Neural-network predictions (not calculations):

ML-r²SCAN run on strontium molybdenum oxide Sr2MoO4 (space group I4/mmm, No. 139), (110) surface plane finished: surface energy σ = 1.13 J/m²
ML-r2SCAN+rVV10 run on lead tantalum selenide PbTaSe2 (space group P-6m2, No. 187), (0001) surface plane finished: surface energy σ = 0.44 J/m²
ML-r2SCAN+rVV10 run on rubidium samarium antimonide Rb3SmSb2 (space group Ia-3, No. 206), (110) surface plane finished: surface energy σ = 0.35 J/m²
ML-r2SCAN+rVV10 run on barium zirconium sulfide Ba6ZrS8 (space group Fm-3m, No. 225), (110) surface plane finished: surface energy σ = 0.66 J/m²
ML-r2SCAN+rVV10 run on lithium titanium selenide Li4TiSe4 (space group Pnma, No. 62), (101) surface plane finished: surface energy σ = 0.36 J/m²
ML-r²SCAN run on intermetallic Sc4AuCu2Ga (space group R-3m, No. 166), (0001) surface plane finished: surface energy σ = 1.44 J/m²
ML-r²SCAN run on potassium sodium aluminum fluoride KNa11Al4F24 (space group P1, No. 1), (10-1) surface plane finished: surface energy σ = 0.53 J/m²
ML-r2SCAN+rVV10 run on radium protactinium oxide RaPa2O6 (space group P-3m1, No. 164), (01-11) surface plane finished: surface energy σ = 0.85 J/m²